- SnSe monolayer contacted by Au (100): ML-r2SCAN+rVV10 with HSE06 band edges (remark: this method failed a lab check) electron barrier 0.85 eV
- Bi<sub>27.7</sub>Ge<sub>10.2</sub>O<sub>62</sub> glass: ML-r2SCAN+rVV10 (remark: a learned potential made the glass) Young's modulus 47.9 GPa
- C4 K3 N4 O2 Re1 (P-1): ML-r2SCANh energy of formation -0.63 eV/atom
- Al4NS3Cl3 (R-3m): ML-HSE06 estimated band gap 3.64 eV